| Formula | Symmetry | Case | Theory | Ionization energy [eV] |
|---|---|---|---|---|
| SnP2O3Br8(010) slab | P-1 | from the bulk band edges | ML-HSE06 | 7.44 |